Estimated by a model fitted to DFT

{"compound": "MgO", "space_group": "Fm-3m", "system": "Ba on Mg's site next to Ge on Mg's site", "method": "ML-predicted HSE06", "association energy (energy cost of separating the pair) for n-type limit, E_F = E_c [eV]": 0.51}
{"compound": "h-boron nitride", "system": "potassium–vacancy complex (KB–VB)", "method": "surrogate HSE06", "association energy (energy cost of separating the pair) for K_B^•• + V_B^× -> (K_B–V_B)^•• [eV]": 5.18}
{"compound": "alpha-gallium nitride", "system": "yttrium–beryllium complex (Y_Ga–Be_i)", "method": "ML-HSE06", "association energy (energy cost of separating the pair) for n-type limit, E_F = E_c [eV]": 0.37}
{"compound": "hafnium silicate (HfSiO4)", "space_group": "I4_1/amd", "system": "copper–nitrogen complex (Cu_Hf–N_i)", "method": "surrogate HSE06", "association energy (energy cost of separating the pair) for Cu_Hf′′ + N_i^× -> (Cu_Hf–N_i)′′ [eV]": 1.99}
{"compound": "quartz (silica)", "space_group": "P3_221", "system": "cadmium–zirconium complex (CdSi–ZrSi)", "method": "ML-predicted HSE06", "association energy (energy cost of separating the pair) for Cd_Si′′ + Zr_Si^× -> (Cd_Si–Zr_Si)′′ [eV]": -0.03}
{"compound": "monoclinic hafnium oxide", "system": "fluorine–manganese complex (F_i–Mn_i)", "method": "ML-estimated HSE06", "association energy (energy cost of separating the pair) for F_i′ + Mn_i′ -> (F_i–Mn_i)′′ [eV]": 0.14}
{"compound": "corundum (alumina)", "system": "cobalt–nickel complex (Co_i–Ni_i)", "method": "estimated HSE06", "association energy (energy cost of separating the pair) for Co_i^• + Ni_i^× -> (Co_i–Ni_i)^• [eV]": 0.57}
{"compound": "bixbyite indium oxide", "space_group": "Ia-3", "system": "magnesium–lithium complex (Mg_In–Li_i)", "method": "ML-predicted HSE06", "association energy (energy cost of separating the pair) for Fermi level at the host's own trapped hole's level [eV]": 0}